Approximate values from a learned model (not first-principles results).

Task: estimate the ML-r2SCAN+rVV10 result for CuRb3Si4 (001) [Pmmn].
Answer: ionization energy 1.82 eV